# Surrogate-model predictions

formula; method; remark; formation energy [eV/atom]
non-crystalline 76.5SiO2-19.8La2O3-3.7Ta2O5 (mol%); ML-r2SCAN; a learned potential made the glass; -3.19
amorphous Sb51Al49 oxynitride with 36% N; ML-r2SCAN; a learned potential made the glass; -1.71
amorphous Ta48Se35Al17 oxide; ML-r2SCAN; a learned potential made the glass; -2.51
non-crystalline P50S37Se13; ML-r2SCAN+D3; a learned potential made the glass; -0.12
amorphous Sb94Mg6 oxynitride with 18% N; ML-r2SCAN; a learned potential made the glass; -1.47
amorphous Sb39As7Ge13S25Te16; ML-r2SCAN+D3; a learned potential made the glass; -0.04
non-crystalline Si0.42Al0.29Ta0.29O1.063N0.624; ML-r2SCAN; a learned potential made the glass; -2.19
amorphous Si48Al33Mg19 oxide; ML-r2SCAN; a learned potential made the glass; -2.98
non-crystalline As29Sb11S42Se18; ML-r2SCAN+D3; a learned potential made the glass; -0.08
amorphous Ta57Si43 oxynitride with 32% N; ML-r2SCAN; a learned potential made the glass; -2.22
non-crystalline 74.1SiO2-17.6Al2O3-8.2TiO2 (mol%); ML-r2SCAN; a learned potential made the glass; -2.97
non-crystalline 49.3Al2O3-40.3SiO2-10.4TiO2 (mol%); ML-r2SCAN; a learned potential made the glass; -3.06
amorphous Si32Sb7Te61; ML-r2SCAN+D3; a learned potential made the glass; 0.01
amorphous Ge29Si8As15S48; ML-r2SCAN+D3; a learned potential made the glass; -0.23
non-crystalline Si12Sb7Se81; ML-r2SCAN+D3; a learned potential made the glass; -0.12
amorphous As73Mg16Sc11 oxynitride with 21% N; ML-r2SCAN; a learned potential made the glass; -1.86